# Values estimated by a neural network for real and hypothetical materials (not calculations)

According to ML-r²SCAN and r²SCAN+rVV10, AuRbI4 (P21/c) has an ε_s of 9.
According to ML-r²SCAN+rVV10 with HSE06 band edges, cubic ZrN(100)/cubic CsHgF3(100) (remark: this method failed a lab check) has an electron Schottky barrier of -0.1 eV.